crystal; symmetry; method; hole mass [m_e]
ordered AgGaSe1.5S0.5; No. 5; ML-r2SCAN; 0.7
CsKAsP2; No. 69; ML-r2SCAN+rVV10; 0.7
C5H16CdCl2O9As2; No. 1; ML-r2SCAN+rVV10; 13
IrNClF5; No. 11; ML-r2SCAN+rVV10; 11